# Values estimated by a neural network for real and hypothetical materials (not first-principles results)

Calculations on Hf5Ge3 on ZnO(0001) with ML-r2SCAN meta-GGA yield an interface energy of -3.0 J m⁻².
Calculations on amorphous Fe$_{71}$Zr$_{15}$B$_{14}$ (at.%) with ML-r2SCAN meta-GGA (remark: a learned potential made the glass; the modulus is about 15% above a fully relaxed glass's) yield a Young's modulus E of 136 GPa.
Calculations on In vacancy (Va$_\text{In}$) diffusion in ordered InAs$_{0.5}$P$_{0.5}$ (#115) (ion charge: 3, path: the easiest) with ML-r2SCAN on a learned potential's paths yield a barrier height for migration of 1.6 eV.
Calculations on the F$\bar{4}$3m LiAlSi(110)/Imma Zn$_{2}$SnO$_{4}$(010) [spinel (110)] heterojunction with ML-r2SCAN+rVV10 with HSE06 band edges yield a valence band offset E$_{v}$(LiAlSi) − E$_{v}$(Zn$_{2}$SnO$_{4}$) of 2.8 eV.
Calculations on Ca2Rh3Sb2 (C2/m) with ML-r2SCAN meta-GGA yield a plasma frequency ω$_{p}$ of 3.2 eV.
Calculations on Va$_\text{In}$ in Ce$_{3}$TmIn$_{4}$Se$_{8}$ (#15) with ML-r2SCAN+rVV10 with HSE06 band edges (remark: further charges may be stable; 4f levels left out) yield a trap level E$_{t}$ − E$_{v}$ (0/-) of 0.2 eV.
Calculations on a (11$\bar{2}$0) slab of Ca$_{2}$YbO$_{3}$ (#164) with ML-r2SCAN meta-GGA yield a surface energy per unit area of 1.0 J m⁻².
Calculations on amorphous (ZnO)$_{0.73}$(Al$_{2}$O$_{3}$)$_{0.124}$(ZrO$_{2}$)$_{0.146}$ with ML-r2SCAN+rVV10 (remark: a learned potential made the glass) yield a formation energy E$_{f}$ of -2.3 eV per atom.
Calculations on CaCu$_{2}$F$_{12}$ (#115) with ML-r2SCAN+rVV10 yield a shear modulus μ of 14 GPa.
With ML-HSE06 hybrid DFT, we obtain for ordered Li$_{2}$Cd$_{0.5}$Zn$_{0.5}$S$_{2}$ (#111) an optical dielectric constant of 4.4.
With ML-r2SCAN+U, we obtain for Va$_\text{Ni}^{0}$ in inverse spinel nickel(II) aluminate (#74) (nickel-rich environment) a defect formation energy of 4.6 eV.
Calculations on ZnSn4Hg2Sb3As2 (Imma) with ML-r2SCAN+rVV10 yield a plasma frequency ω$_{p}$ of 3.8 eV.
Calculations on the single-layer WS$_{2}$/amorphous Ni$_{2}$Nd$_{2}$O$_{5}$ interface with ML-r2SCAN with hybrid band edges (remark: a learned potential made the glass; this method failed a lab check; 4f levels left out) yield an electron tunneling barrier of 2.4 eV.
Calculations on a (210) slab of ordered Ba$_{0.75}$Ca$_{0.25}$GeO$_{3}$ (#198) with ML-r2SCAN meta-GGA yield an ionization potential of 5.3 eV.
With ML-r2SCAN meta-GGA, we obtain for Ca$_{3}$Hf$_{2}$O$_{7}$ (#36) a formation energy per atom of -3.6 eV per atom.
With ML-r2SCAN+rVV10, we obtain for sodium tetraselenoantimonate (#141) (remark: without LO-TO splitting) an ω$_{max}$(Γ) of 265 cm-1.